{"compound": "AlAs₁₋ₓPₓ (x = 0.75)–GaAs₁₋ₓPₓ (x = 0.125) heterointerface, coherently strained to (001)-oriented GaAs", "method": "ML-HSE06 + spin-orbit coupling", "remark": "this method failed a lab check", "band offset VBM(AlAs₀.₂₅P₀.₇₅) − VBM(GaAs₀.₈₇₅P₀.₁₂₅) [eV]": -0.78}